Crystal; Space group; Case; Functional; Remark; Result
nickel subsulfide (101̄1)/tetrapalladium sulfide (110); -; -; ML-r2SCAN+rVV10; this method failed a lab check; ideal work of separation 2.46 J m-2
magnesium rhodium oxide Mg₃RhO₆; #206; T/K = 300; ML-DFT-r2SCAN; -; isotopically pure lattice thermal conductivity 9.0 W/(m K)
niobium platinum telluride Nb₃Pt₇Te₂; #71; -; ML-DFT-r2SCAN; -; bulk modulus B 64 GPa
Ta₄MoFe intermetallic; #123; (105) surface; ML-DFT-r2SCAN; -; work function φ 4.64 eV
interface between nickel(001) and Ti-terminated pentatitanium trisilicide (0001); -; -; ML-r2SCAN+rVV10; this method failed a lab check; ideal work of separation 4.45 J m-2
Co; #191; dilute Se solute; ML-DFT-r2SCAN; -; solution energy relative to the elemental solute 0.88 eV
ZrNi₂Si₂/cadmium sulfide (0001) contact; -; -; ML-DFT-r2SCAN; -; interfacial energy 0.21 J m-2
Ir₃Zn intermetallic; #223; (111) surface; ML-DFT-r2SCAN; -; surface energy 2.04 J m-2
magnesium cadmium selenide MgCd₃Se₄; #215; T/K = 300; ML-r2SCAN+rVV10; -; isotopically pure lattice thermal conductivity 4.8 W/(m K)
MgGeO₃; #15; antimony-on-germanium substitution (Sb_{Ge}); ML-DFT-HSE06; further charges may be stable; E(0/−1) - E_VBM 3.59 eV
magnesium cobalt chromium oxide MgCoCr₄O₈; #38; -; ML-r2SCAN+U; -; predicted energy gap 2.71 eV
VRhSb2; R-3m; -; ML-DFT-r2SCAN; -; predicted energy gap 0.00 eV
nickel zinc telluride NiZnTe₂; #14; -; ML-r2SCAN+rVV10; -; bulk modulus B 36.2 GPa
RhSn₂/gallium arsenide (001) contact; -; -; ML-DFT-r2SCAN; -; interfacial energy 0.92 J m-2
ScPTe; #65; -; ML-DFT-r2SCAN; -; resistivity ρ at 300 K 36.1 μΩ cm
ML bismuth oxybromide/dicalcium nitride interface; -; -; ML-r2SCAN+rVV10; -; unrelaxed W_sep 1.56 J m-2
amorphous Zr83Ti17 oxide; -; -; ML-DFT-r2SCAN; a learned potential made the glass; static relative permittivity εr 24.7
Y₅Ge₃/6H-SiC(0001̄) contact; -; -; ML-r2SCAN with HSE06 band edges; this method failed a lab check; φBn 1.76 eV
Th₇Ir₃ intermetallic; #186; -; ML-DFT-r2SCAN; -; resistivity ρ at 300 K 225 μΩ cm
chromium zirconium selenide CrZr₂Se₄; #12; -; ML-DFT-HSE06; -; predicted energy gap 0.00 eV
interface between CuPd(110) and scandium disilicate (110); -; -; ML-r2SCAN+rVV10; this method failed a lab check; ideal work of separation 0.90 J m-2
Ca10Mn2Ge3O15; Pnnm; -; ML-r2SCAN+rVV10; -; modulus of elasticity in shear 60 GPa
magnesium aluminum gold sulfide MgAl₃Au₃S₇; #194; -; ML-DFT-r2SCAN; -; CBM effective mass 0.40 m_0
MnLaO3; P63cm; -; ML-r2SCAN+U; -; average linear thermal expansion coefficient at 300 K 8.8 ppm/°C